Surrogate-model predictions

Cl on O's site next to Ga on Ce's site in ceria (CeO2) was studied in estimated HSE06, where its binding energy of the pair in charge state +2 equals 1.58 eV.
The S_C-Co_i pair in 4H-SiC (P63mc) was studied in surrogate HSE06 (remark: shallow levels aren't counted), where its transition level above valence band (+1/0) equals 2.84 eV.